crystal; theory; remark; per-atom formation energy [eV per atom]
a-In0.1Ge0.18Se0.72; ML-r2SCAN+rVV10; a learned potential made the glass; -0.22
amorphous Zr34Se31Si35; ML-r2SCAN+rVV10; a learned potential made the glass; -0.77
a-SiO2-BaO-In2O3 (molar ratio 85.1:12.3:2.6); ML-r2SCAN+rVV10; a learned potential made the glass; -2.97
a-Ga0.09Sn0.06Te0.85; ML-r2SCAN+rVV10; a learned potential made the glass; 0.00
a-Ga0.81Pb0.19O1.405; ML-r2SCAN+rVV10; a learned potential made the glass; -1.92
a-Zn0.57In0.3Si0.09Ga0.04O1.26; ML-r2SCAN+rVV10; a learned potential made the glass; -1.81
amorphous Fe45B34Al21 oxide; ML-r2SCAN+rVV10; a learned potential made the glass; -2.50
a-B0.74Sr0.26O1.37; ML-r2SCAN+rVV10; a learned potential made the glass; -2.79
a-Al0.83Ba0.17O1.415; ML-r2SCAN+rVV10; a learned potential made the glass; -3.26
a-Lu0.43Ti0.37Hf0.2O1.785; ML-r2SCAN+rVV10; a learned potential made the glass; -3.62
a-La0.74Si0.2Zr0.06O1.63; ML-r2SCAN+rVV10; a learned potential made the glass; -3.62
amorphous As48Sb18S34; ML-r2SCAN+rVV10; a learned potential made the glass; 0.00
amorphous Sn41Mg29Zn30 oxide; ML-r2SCAN+rVV10; a learned potential made the glass; -2.00
a-Hf0.92Na0.08O1.88; ML-r2SCAN+rVV10; a learned potential made the glass; -3.68
a-SiAlSrOxNy (Si:Al:Sr = 56:26:18, O:N = 48:52); ML-r2SCAN+rVV10; a learned potential made the glass; -2.10
a-Sn0.69Ga0.31O1.845; ML-r2SCAN+rVV10; a learned potential made the glass; -1.80
amorphous Ge58Te30S12; ML-r2SCAN+rVV10; a learned potential made the glass; 0.05
a-Sb0.1Se0.71S0.19; ML-r2SCAN+rVV10; a learned potential made the glass; 0.05
a-Sn0.07Ge0.33Te0.6; ML-r2SCAN+rVV10; a learned potential made the glass; 0.03
a-AlOxNy (O:N = 23:77); ML-r2SCAN+rVV10; a learned potential made the glass; -1.75
a-Te0.35Hf0.29B0.27P0.09O1.91; ML-r2SCAN+rVV10; a learned potential made the glass; -2.34
amorphous Al18Te82; ML-r2SCAN+rVV10; a learned potential made the glass; -0.10
a-Ti0.58Nb0.42O2.21; ML-r2SCAN+rVV10; a learned potential made the glass; -3.09
amorphous In71Sn23Co6 oxide; ML-r2SCAN+rVV10; a learned potential made the glass; -1.78